Surrogate-model predictions

estimated DFT-HSE06 gives Zr substituting for Ga neighboring Mg substituting for Ga in wurtzite gallium(III) nitride [P6₃mc] a pairing energy (Fermi energy at mid-gap, positive if bound) of 0.54 eV. ML-predicted DFT-HSE06 predicts that Y substituting for Hf neighboring In substituting for Hf in orthorhombic hafnium dioxide [Pca2₁] has a pairing energy ((In_Hf–Y_Hf) (q = 0) formed from In_Hf (q = 0) + Y_Hf (q = 0), positive if bound) of 0.75 eV. ML-predicted DFT-HSE06 predicts that Sb substituting for Zr neighboring F substituting for O in zircon-type ZrSiO₄ (remark: shallow levels aren't counted) has a trap level E_t − E_v (0/-2) of 5.65 eV. estimated DFT-HSE06 gives Al on B's site next to interstitial Li in cubic BAs [F-43m] a pairing energy (neutral pair from neutral constituents, positive if bound) of 0.15 eV. ML-predicted DFT-HSE06 gives Se substituting for Si neighboring Nb substituting for Ge in zinc blende Si₀.₅Ge₀.₅ [F-43m] (alloy in an ordered configuration) a pairing energy ((Nb_Ge–Se_Si) (q = +2) formed from Nb_Ge (q = +1) + Se_Si (q = +1), positive if bound) of 0.46 eV. ML-DFT-HSE06 predicts that Ti substituting for C neighboring P substituting for C in 4H-silicon carbide has a pairing energy ((P_C–Ti_C) (q = +3) formed from P_C (q = +1) + Ti_C (q = +2), positive if bound) of -0.48 eV. surrogate DFT-HSE06 predicts that Mn migration by the interstitial mechanism in ZrO2 [P21/c] (monoclinic, charge 0) has a migration barrier of 2.34 eV. ML-estimated DFT-r2SCAN gives interstitial N diffusion in cubic dicopper oxide [Pn-3m] (cuprite, q = +3) a migration barrier of 1.04 eV. ML-predicted DFT-HSE06 predicts that Zr on C's site next to interstitial Co in C [Fd-3m] has a pairing energy (neutral pair from neutral constituents, positive if bound) of 0.85 eV. ML-predicted DFT-HSE06 predicts that the Be interstitial neighboring Sc substituting for Mo in 2H-molybdenum(IV) sulfide [P6₃/mmc] has a pairing energy (neutral pair from neutral constituents, positive if bound) of 3.56 eV. estimated DFT-HSE06 gives Mg substituting for Sn neighboring Ca substituting for Sn in rutile stannic oxide (remark: shallow levels aren't counted) a trap level E_t − E_v (0/-1) of 1.15 eV. estimated DFT-HSE06 gives migration of the Ta_Be–V_Be pair in hexagonal beryllia [P6₃mc] (wurtzite, q = +1) a migration barrier of 2.67 eV. estimated DFT-r2SCAN gives N migration by the vacancy mechanism in LiTaO3 [R3c] (rhombohedral, on O's site, paired with a vacancy of O, charge -1) a migration barrier of 3.36 eV. estimated DFT-HSE06 gives the Li interstitial neighboring Ca substituting for Si in α-quartz silicon dioxide [P3₂21] a pairing energy ((Ca_Si–Liᵢ) (q = +2) formed from Ca_Si (q = +1) + Liᵢ (q = +1), positive if bound) of 0.2 eV. surrogate DFT-HSE06 predicts that Ta substituting for W neighboring Ag substituting for W in 2H-tungsten disulphide has a pairing energy ((Ag_W–Ta_W) (q = -3) formed from Ag_W (q = -2) + Ta_W (q = -1), positive if bound) of -0.8 eV. ML-DFT-HSE06 gives N substituting for O neighboring Cu substituting for Hf in monoclinic ordered Hf₀.₅Zr₀.₅O₂ [Pc] (alloy in an ordered configuration) (remark: shallow levels aren't counted) a trap level E_t − E_v (-3/-4) of 3.3 eV.